Neural-network predictions for possibly hypothetical materials.

* Cu2WO4 (P-1), (001) facet, from the bulk band edges: ML-r²SCAN ionization potential 5.5 eV
* K0.5Ag0.5SbO3/NaTa0.5Sb0.5O3 on LaAl0.75Sc0.25O3(001): an ML model of a dielectric-dependent hybrid + spin-orbit coupling (remark: this method failed a lab check) electron barrier from the first layer into the second 3.0 eV
* Sr2Pt3O8 (C2/m), V_O^0, μ_O at the O-rich limit: ML-r²SCAN defect formation energy 2.3 eV
* face-centered cubic Al, dilute Ba impurity: ML-r²SCAN heat of solution from its element 3.2 eV
* Cu(Hg) alloy at 750 K: ML-r²SCAN free energy of segregation to grain boundaries -0.5 eV
* Be3TeS2 (Cmc2_1): ML-DD-RSH-CAM with spin-orbit coupling estimated band gap 4.0 eV
* K3C7N7 (P-3m1): ML-r²SCAN+rVV10 energy of formation -0.1 eV per atom
* amorphous ZnSiPBOx (Zn:Si:P:B = 36:31:21:12): ML-r²SCAN with HSE06's shift (remark: a learned potential made the glass; this method failed a lab check) estimated Tauc gap 5.1 eV